Estimates, from a fitted model

# ML-estimated bulk modulus [GPa]; ML-estimated Vickers hardness H_V [GPa]; ML-estimated enthalpy of formation from the elements [eV/at.]
IrWO4 262 13.4 -1.6
Mn2.95Pt0.05O4 159 7.8 -2.0
Sm1.9Bi0.1Ir2O7 198 11.4 -2.2
Au0.6Pd0.4Te2 49.7 1.58 -0.15
SrSbPO2 48.8 5.1 -2.1
KTbP4O12 50 5.0 -2.8
Zn0.96Cu0.03Pb0.0075N0.0025CO3 125 4.56 -1.7
Ru2BiBrO4 78 4.74 -1.1
Fe1.36Mg0.64SiO4 138 7.9 -2.5
Ni5SiB2 223 11.4 -0.41
Cu3Cl0.0098N0.9702O0.05 113 3.82 0.17
Hf0.25Zr0.75 95 1.89 -0.06
ZnMo2SeS6 25.0 2.24 -0.62
LaMn0.19Ga0.81O3 171 7.9 -3.0
Mn2TcP12 137 11.0 -0.38
Fd-3m KSb2O6 121 7.0 -1.7
Fe2Ni0.4Zn0.6O4 182 8.7 -1.7
ZnIn2Li4N4 (P6222, no. 180) 102 7.2 -0.41
Ni7P10I 122 7.8 -0.39
Er4.3MoCd0.7 61 1.99 -0.14
La2Te2S9 31.8 1.81 -1.0
Ca3Eu2Cl8O26 30.6 2.04 -1.0
Pt0.85Ge0.15O2 236 12.6 -0.77
KSrF3 43.7 0.79 -3.7
CaCu3Ti3.95Mn0.05O12 215 10.5 -2.6
Ag2H6Hg4S2O7F6 (P-1, no. 2) 36.1 1.34 -1.1
TbLuGe 74 3.84 -0.8
Cs2Br6S 13.5 0.86 -1.0
Rh6Si (R-3m, no. 166) 260 3.32 -0.27
SrCo2 74 2.89 0.11
Ba2CeNb2N6 114 9.0 -1.4
NaYb(SiO3)2 101 9.7 -3.2